Formula & Theory & Interface dipole Δ [eV] \\
\hline
CaF2(110) [Fm-3m]/LaSb5O12(10-14) [R-3m] & ML-r²SCAN+rVV10 & -1.44 \\
Si3Ge(210) [P-4m2] [diamond structure (310)]/CuInS2(103) [I-42d] & ML-r²SCAN+rVV10 & -0.13 \\
Pnma MoO3(100) on R-3m CuFeO2(01-12) & ML-r²SCAN+rVV10 & 1.81 \\
Cu2S(100) [P43212]/ZnS(110) [F-43m] & ML-r²SCAN+rVV10 & -0.11 \\
YNi2(100) [Fd-3m]/La2Hf2O7(110) [Fd-3m] & ML-r²SCAN+rVV10 & 1.21 \\
CaS(100) [Fm-3m]/Bi2TeO6(010) [Cmce] & ML-r²SCAN+rVV10 & -1.61 \\
Al(111) [Fm-3m]/ZrGeO4(001) [I41/a] & ML-r²SCAN+rVV10 & 0.15 \\
Mg2PN3(100) [Cmc21]/ZnAl2O4(111) [Fd-3m] & ML-r²SCAN+rVV10 & 0.52 \\
I41/a BaMoO4(101) on P63/mmc MoSe2(0001) & ML-r²SCAN+rVV10 & -0.34 \\
Pt5Se4(001) [P21/c]/ZnTe(110) [F-43m] & ML-r²SCAN+rVV10 & 0.55 \\
Bi2O3(010) [P21/c]/InSe(0001) [P-6m2] & ML-r²SCAN+rVV10 & -0.10 \\
Hf(10-10) [P63/mmc]/SiC2N4(100) [Pn-3m] & ML-r²SCAN+rVV10 & -1.76 \\
CrSb(10-10) [P63/mmc]/SrAl4O7(100) [C2/c] & ML-r²SCAN+rVV10 & 1.69 \\
BaAgP(10-10) [P63/mmc]/GdGaO3(001) [Pnma] & ML-r²SCAN+rVV10 & -0.32 \\
V2B3(010) [Cmcm]/GaAs(100) [F-43m] & ML-r²SCAN+rVV10 & -1.14 \\
I4/mmm WSi2(001) on P21/m HfS3(001) & ML-r²SCAN+rVV10 & -0.28 \\